Estimated by a model fitted to DFT

Be(0001) on top of C49-structured TiSi2(111); ML-r2SCAN+rVV10 (remark: this method has passed no lab check, and failed one on pairs that react); ideal work of separation (W_sep): 2.09 J m-2
TmMg(100) (Pm-3m) with a Cu6Sn5(001) (C2/c) overlayer; ML-r2SCAN+rVV10; separation work: 2.82 J m-2
CaGeN2(110) (I-42d) with a SrF2(110) (Fm-3m) overlayer; ML-r2SCAN+rVV10; separation work: 0.71 J m-2
R3m GeTe(11-20) on R-3m CuInO2(01-12); ML-r2SCAN+rVV10; separation work: 0.77 J m-2
C2/m BaBiO3(010) on P42/nmc ZrO2(100); ML-r2SCAN+rVV10; separation work: 1.91 J m-2
Ru(10-11) (P6_3/mmc) with a Zn(10-10) (P6_3/mmc) overlayer; ML-r2SCAN+rVV10; separation work: 4.3 J m-2
TiW(111) (Fd-3m) [bcc (111)] with a TaN(10-10) (P-6m2) overlayer; ML-r2SCAN+rVV10; separation work: 3.47 J m-2
MoP(10-11) (P-6m2) with a Co2B(101) (I4/mcm) overlayer; ML-r2SCAN+rVV10; separation work: 3.92 J m-2
BaTiO3(210) (P4mm) with a RbTbSe2(10-14) (R-3m) overlayer; ML-r2SCAN+rVV10; separation work: 1.21 J m-2
NiAl(110) on C(0001) (graphite structure); ML-r2SCAN+rVV10 (remark: this method failed its lab check); ideal work of separation (W_sep): 0.27 J m-2
Pm-3m LaZn(100) on P4/mmm TiAlN2(110) [rock salt (100)]; ML-r2SCAN+rVV10; separation work: 1.57 J m-2
SrCaSi(001) (Pnma) with a TbAs(100) (Fm-3m) overlayer; ML-r2SCAN+rVV10 (remark: this method failed a lab check: work of separation); separation work: 1.02 J m-2
ZnO2H2(010) (P2_12_12_1) with a RbLaS2(10-14) (R-3m) overlayer; ML-r2SCAN+rVV10; separation work: 1.03 J m-2
LaOF(001) (P4/nmm) with an Ir4Si5(001) (P2_1/m) overlayer; ML-r2SCAN+rVV10 (remark: this method failed a lab check: work of separation); separation work: 1.45 J m-2
WC(10-10) (P-6m2) with a NiSi(011) (Pnma) overlayer; ML-r2SCAN+rVV10; separation work: 3.08 J m-2
P63/mmc Li3As(10-10) on Pnma Sn2S3(001); ML-r2SCAN+rVV10; separation work: 0.62 J m-2